A machine-learned model estimated all of the following values to approximate the stated functional; they are not calculations or measurements. Some random noise has been added.

The relaxed work of separation (cost per unit area of detaching the film, with the impurity on the more favourable face) for Ni(111) in contact with zircon-type HfSiO4(100) across an interface containing B at 5.1 atoms per nm² (remark: not checked against measurements), according to estimated r2SCAN, is about 1.0 J/m2.
Q: What is the estimated r2SCAN interface segregation energy (lowest-energy interface site minus semiconductor bulk site) for P substituting for Ge at the interface of amorphous TiZrO4 on Ge(001) (remark: an idealized interface; a learned potential made the glass)? A: about -1.0 eV.
Checked the estimated HSE06 neutral-state binding energy for a single Sb atom replacing O immediately neighbouring As on the O sublattice in Sc2O3 and got about 0.92 eV.
For the Nb_i defect bound to a complex of one vacancy and four Ge on adjoining lattice sites in silicon, the interstitial detachment energy (cost of moving the added interstitial far from the cluster, all species neutral) expected from estimated HSE06 is 2.60 eV.
Within estimated r2SCAN+rVV10, the relaxed separation work for a film of Cu3Au(111) on ZrO2(101) (tetragonal zirconia structure) with 0.70 ML of C at the interface (remark: this method failed a lab check: a work of adhesion's change between two substrates) comes to 0.62 J/m².
In this work, the best-site segregation energy (interface minus semiconductor interior) for TiIr on Si(001) with an extra Hf atom between lattice sites at the interface (remark: an idealized interface) at the estimated r2SCAN level is about -3.0 eV.
Note that the estimated r2SCAN segregation energy for a substitutional S atom at the plane of contact between WB (relaxed from COD 9008954) and Si(110) (remark: an idealized interface) is -2.1 eV.
